Estimates for ideal, clean interfaces

estimated r2SCAN+rVV10 predicts that PtCoO2(0001) on top of MgB9N(0001) (remark: this method failed a lab check: work of separation) has a work of interfacial separation of 5.82 J m-2.
estimated r2SCAN+rVV10 gives Cu3Sn(100) on top of Tc(10-10) a work of interfacial separation of 3.51 J m-2.
estimated r2SCAN+rVV10 gives trigonal SiO2(10-10) on top of GaF3(01-12) a work of interfacial separation of 3.13 J m-2.
estimated r2SCAN+rVV10 predicts that BaSrTi2O6(100) [perovskite (110)] on top of perovskite CaSnO3(001) has a work of interfacial separation of 2.75 J m-2.
estimated r2SCAN+rVV10 predicts that BaCO3(001) on top of HfS2(0001) has a work of interfacial separation of 0.28 J m-2.
estimated r2SCAN+rVV10 gives YB4(100) on top of Pt2Ge3(100) a work of interfacial separation of 2.67 J m-2.
estimated r2SCAN+rVV10 predicts that TiAl(101) in contact with PbF2(110) (remark: this method failed a lab check: a work of adhesion's change between two substrates) has a work of separation (WoS) of 1.31 J m-2.
estimated r2SCAN+rVV10 gives NaScO2(0001) on top of rhombohedral MoS2(0001) a work of interfacial separation of 0.43 J m-2.